Estimated by a model fitted to DFT

We ran ML-predicted r2SCAN+rVV10 on a Fm-3m lanthanum monotelluride (100)/P4/nmm lanthanum oxyfluoride (001) junction (remark: this method failed a lab check: work of separation) and found that its work of separation is 1 J m-2.
When a P6₃/mmc magnesium (0001)/P6₃/mmc Ru₂B₃ (10-10) junction is calculated with ML-predicted r2SCAN+rVV10, the work of separation is 2.9 J m-2.
We ran ML-predicted r2SCAN+rVV10 on a Fm-3m lanthanum dihydride (110)/Pbam Bi₂Al₄O₉ (010) junction (remark: this method failed a lab check: work of separation) and found that its work of separation is 1.1 J m-2.
When a Pnma SRO (100)/Pnnm platinum dioxide (100) junction is calculated with ML-predicted r2SCAN+rVV10 (remark: this method failed a lab check: work of separation), the work of separation is 2.5 J m-2.
When a Pm-3m SrMg (110)/Pm-3m ruthenium aluminide (111) junction is calculated with ML-predicted r2SCAN+rVV10, the work of separation is 2.9 J m-2.
We ran ML-predicted r2SCAN+rVV10 on a Fm-3m gold (111)/Cmc2₁ barium zinc fluoride (110) junction (remark: this method failed a lab check: work of separation) and found that its work of separation is 0.4 J m-2.
When a R-3m bismuth (01-12)/Pnma dinickel silicide (100) junction is calculated with ML-predicted r2SCAN+rVV10, the work of separation is 2 J m-2.
When a Pnma strontium carbonate (100)/Pnma Sr₂Sn (001) junction is calculated with ML-predicted r2SCAN+rVV10, the work of separation is 1.1 J m-2.